# Output of a DFT surrogate for possibly hypothetical materials (not calculations)

According to ML-r²SCAN+rVV10 with HSE06 band edges, the As (01-12)/single-layer GeS junction (remark: this method failed a lab check) has an electron barrier of 1.30 eV.
According to an ML model of a learned potential, a-(SiO2)0.656(MgO)0.318(Al2O3)0.026 has a density of 2.43 g/cm³.
At the ML-r²SCAN, from the Fermi surface level, LuPtZn2 (Cmcm) shows a mean plasma frequency of 4.89 eV.
According to ML-HSE06 + spin-orbit coupling, the junction between In0.875Ga0.125P and Hg0.0625Mg0.9375S, (110) orientation, at the in-plane lattice constant of GaAs (remark: this method failed a lab check) has a hole barrier from the first layer into the second of 1.94 eV.
According to ML-r²SCAN with HSE06 band edges, La substituting for Ca in Li2CaGeO4 (lithium calcium germanate) (I-42m) (in the growth that favours it most) (remark: further charges may be stable) has a formation energy with Fermi level in mid gap of -0.28 eV.
At the ML-r²SCAN+rVV10 level, BaAgScTe3 (P21/m) (at 300 K) shows an isotopically pure lattice thermal conductivity of 1.33 W/(m K).
According to ML-r²SCAN+rVV10 with HSE06 band edges, monolayer ZrNCl on NbS2 (remark: this method failed a lab check) has an electron barrier of 1.65 eV.
At the ML-DFT-r2SCAN level, Te and Se on each other's sites in Y2Se2Te (C2/m) (charge: 0) shows an energy to exchange two nearby atoms of 0.15 eV.
According to ML-DFT-r2SCAN, La12Y3Sc (P4/mmm) has a bulk modulus of 26.6 GPa.
At the ML-DFT-r2SCAN level, ZrS (zirconium monosulfide) (P4/nmm) shows a shear modulus of 50 GPa.
According to ML-r²SCAN with HSE06's shift, a-Ga13Si45Te42 (at.%) (remark: a learned potential made the glass; this method failed a lab check) has an estimated Tauc gap of 0.97 eV.
According to ML-DFT-r2SCAN, a-Si0.89Sc0.11O1.343N0.401 (remark: a learned potential made the glass) has a formation energy of -2.48 eV/atom.